Approximate values: calculated results with some random noise added.

In the approximate HSE06 + spin-orbit coupling description of an InAs/Al$_{0.8125}$Ga$_{0.1875}$As$_{0.0625}$Sb$_{0.9375}$ heterostructure, strained to GaSb (110), the conduction band discontinuity ΔE$_c$ (positive if higher in the second layer) is 1.45 eV.
Our approximate HSE06 + spin-orbit coupling estimate of the conduction band discontinuity ΔE$_c$ (positive if higher in the second layer) for Cd0.9375Mg0.0625S0.5625Te0.4375/InAs on InAs(110) (remark: this method failed a lab check: barrier for electrons) is about -0.51 eV.
Checked the approximate HSE06 + spin-orbit coupling conduction band discontinuity ΔE$_c$ (positive if higher in the second layer) for an In$_{0.4375}$Al$_{0.5}$Ga$_{0.0625}$Sb/InAlSb (56.25% In) heterostructure, strained to In$_{0.625}$Ga$_{0.375}$Sb (001) and got 0.08 eV.
For an AlGaAs (68.75% Al)/GaAs heterostructure, strained to Al$_{0.6875}$Ga$_{0.3125}$As (001), we find the approximate HSE06 + spin-orbit coupling conduction band discontinuity ΔE$_c$ (positive if higher in the second layer) to be -0.32 eV.
The table lists the approximate HSE06 + spin-orbit coupling conduction band discontinuity ΔE$_c$ (positive if higher in the second layer) for an InAsP (6.25% P)/In$_{0.875}$Ga$_{0.125}$As$_{0.5}$P$_{0.5}$ heterostructure, strained to GaSb (001) as 0.11 eV.
The approximate HSE06 + spin-orbit coupling conduction band discontinuity ΔE$_c$ (positive if higher in the second layer) for Si/Si0.84375Ge0.15625 on Si(001) is about -0.03 eV.
What does approximate HSE06 + spin-orbit coupling give for the conduction band discontinuity ΔE$_c$ (positive if higher in the second layer) of an InGaAs (43.75% In)/In$_{0.5625}$Ga$_{0.4375}$As$_{0.75}$P$_{0.25}$ heterostructure, strained to GaAs (110)? about 0.4 eV.
The approximate HSE06 + spin-orbit coupling value of the conduction band discontinuity ΔE$_c$ (positive if higher in the second layer) for an InGaSb (50% In)/InAlSb (6.25% In) heterostructure, strained to GaSb (001) is 0.7 eV.
Approximate dielectric-dependent hybrid + spin-orbit coupling puts the conduction band discontinuity ΔE$_c$ (positive if higher in the second layer) for KTaO3/CaHfO3 on KTa0.5Sb0.5O3(001) (remark: this method failed a lab check: barrier for electrons) at about 2.68 eV.
Turning to a KNbO$_3$/K$_{0.5}$Na$_{0.5}$NbO$_3$ heterostructure, strained to KNbO$_3$ (001) (remark: this method failed a lab check: barrier for electrons), the approximate dielectric-dependent hybrid + spin-orbit coupling conduction band discontinuity ΔE$_c$ (positive if higher in the second layer) amounts to -0.2 eV.
The approximate dielectric-dependent hybrid + spin-orbit coupling value of the conduction band discontinuity ΔE$_c$ (positive if higher in the second layer) for a β-(Al$_{0.375}$Ga$_{0.625}$)$_2$O$_3$/β-(Al$_{0.625}$Ga$_{0.375}$)$_2$O$_3$ heterostructure, strained to β-Al$_{1.5}$Ga$_{0.5}$O$_3$ (−201) is about 0.46 eV.
The conduction band discontinuity ΔE$_c$ (positive if higher in the second layer) that approximate HSE06 + spin-orbit coupling assigns to an InP/In$_{0.9375}$Ga$_{0.0625}$As$_{0.25}$P$_{0.75}$ heterostructure, strained to InP (001) is -0.07 eV.
[approximate HSE06 + spin-orbit coupling] The conduction band discontinuity ΔE$_c$ (positive if higher in the second layer) for an InP/In$_{0.25}$Al$_{0.6875}$Ga$_{0.0625}$As heterostructure, strained to InP (001) is 0.5 eV.
According to approximate HSE06 + spin-orbit coupling, the conduction band discontinuity ΔE$_c$ (positive if higher in the second layer) for a GaN/AlGaN (68.75% Al) heterostructure, strained to GaN (0001) equals 0.81 eV.
Method: approximate HSE06 + spin-orbit coupling; property: conduction band discontinuity ΔE$_c$ (positive if higher in the second layer); structure: an AlSb/AlAsSb (81.25% Sb) heterostructure, strained to Al$_{0.5625}$Ga$_{0.4375}$Sb (001); value: about 0.01 eV.
In the approximate HSE06 + spin-orbit coupling description of a GaN/InAlN (18.75% In) heterostructure, strained to ZnO (0001), the conduction band discontinuity ΔE$_c$ (positive if higher in the second layer) is about 0.26 eV.
The approximate HSE06 + spin-orbit coupling conduction band discontinuity ΔE$_c$ (positive if higher in the second layer) for a SiGe (46.875% Ge)/Si heterostructure, strained to Si$_{0.75}$Ge$_{0.25}$ (001) is -0.34 eV.
With approximate HSE06 + spin-orbit coupling, the conduction band discontinuity ΔE$_c$ (positive if higher in the second layer) for Si0.4375Ge0.53125Sn0.03125/Ge on Si0.25Ge0.75(001) is -0.07 eV.
